Calculated results with some random noise added

We ran approximate HSE06 on Ca on Hf's site next to Ti on Hf's site in monoclinic HfO2 (space group P21/c) (remark: the host may rearrange around Ca_Hf–Ti_Hf(+1); the host may rearrange around Ca_Hf–Ti_Hf(0)) and found that its (+1/0) charge transition level above the VBM is 0.44 eV.